orthorhombic Ba$_2$ZnAgAu$_2$ (Amm2); ML-DFT (r2SCAN); estimated bandgap 0.00 eV